| Compound | Theory | Remark | Young modulus [GPa] |
|---|---|---|---|
| a-SiAs (atomic ratio Si:As = 68:32) | ML-r2SCAN+rVV10 | a learned potential made the glass | 75 |
| amorphous Nb65Zr35 oxynitride with 6% N | ML-r2SCAN+rVV10 | a learned potential made the glass | 98 |
| CoNbB metallic glass (atomic ratio Co:Nb:B = 73:9:18) | ML-r²SCAN | a learned potential made the glass; the modulus is about 15% above a fully relaxed glass's | 178 |
| ZrCo metallic glass (atomic ratio Zr:Co = 53:47) | ML-r²SCAN | a learned potential made the glass; the modulus is about 15% above a fully relaxed glass's | 87 |
| amorphous Co58H42 at 1.716 g/cm³ | ML-r2SCAN+rVV10 | a learned potential made the glass | 112 |
| amorphous Si49Ca28B17Na6 oxide | ML-r2SCAN+rVV10 | a learned potential made the glass | 60 |
| a-TiSbTeSe (atomic ratio Ti:Sb:Te:Se = 29:36:31:4) | ML-r2SCAN+rVV10 | a learned potential made the glass | 38.8 |
| a-Ta15.1Ga10.4Nb6O68.5 | ML-r2SCAN+rVV10 | a learned potential made the glass | 83 |
| a-Zn25.4Ga16.5Hf2.7O55.5 | ML-r2SCAN+rVV10 | a learned potential made the glass | 99 |
| a-Zr17.4Hf11.7La8.7O43.5N18.6 | ML-r2SCAN+rVV10 | a learned potential made the glass | 126 |
| amorphous Se73W16Ga11 oxide | ML-r2SCAN+rVV10 | a learned potential made the glass | 38.8 |
| FeTaP metallic glass (atomic ratio Fe:Ta:P = 66:16:18) | ML-r²SCAN | a learned potential made the glass; the modulus is about 15% above a fully relaxed glass's | 156 |
| a-GaGeSbTe (atomic ratio Ga:Ge:Sb:Te = 23:18:23:36) | ML-r2SCAN+rVV10 | a learned potential made the glass | 36.6 |
| a-P12.4Te11.5Al8.8O67.3 | ML-r2SCAN+rVV10 | a learned potential made the glass | 55 |
| a-Te21.2Hf7.5Ga5.5O65.8 | ML-r2SCAN+rVV10 | a learned potential made the glass | 59 |
| amorphous Ca51H24N25 at 1.956 g/cm³ | ML-r2SCAN+rVV10 | a learned potential made the glass | 45.5 |